ML estimates for possibly hypothetical materials:

ML-r2SCAN meta-GGA gives a (1 0 0) slab of YScAl (space group Pnma) a workfunction of 2.85 eV.
ML-r2SCAN meta-GGA gives Rb3TlNp2S6 (space group C2/m) (at 300 K) a lattice thermal conductivity κ_pure of isotopically pure material of 1.22 W m⁻¹ K⁻¹.
ML-r²SCAN+rVV10 with HSE06 band edges gives fluorine substituting for selenium in MgHgCd2Se4 (space group I-42m) (in the growth that favours it most) (remark: further charges may be stable) an energy of defect formation with the Fermi level at the gap centre of 1.49 eV.
ML-r2SCAN meta-GGA predicts that SrAu2Si (space group Cmcm) has a Drude plasma frequency of 4.05 eV.
ML-r²SCAN on a learned potential's paths predicts that migration of the copper vacancy in CeCu4Al8 (space group I4/mmm) (path: the easiest) has a diffusion barrier of 1.52 eV.
an ML model of a dielectric-dependent hybrid + spin-orbit coupling predicts that a BiSc0.75In0.25O3/CaZrO3 heterostructure (substrate: La0.5Y0.5AlO3(001)) (remark: this method failed a lab check) has a valence-band offset (BiSc0.75In0.25O3 minus CaZrO3) of 1.41 eV.
ML-r2SCAN meta-GGA predicts that Ba and P on each other's sites in BaP5 (space group P6/mmm) (charge: 0) has a defect formation energy E_form of a closely spaced antisite pair of 3.49 eV.
ML-r2SCAN meta-GGA predicts that the (105) surface of Zr3AuZn2 (space group P4/mmm) has a surface energy of 1.65 J/m2.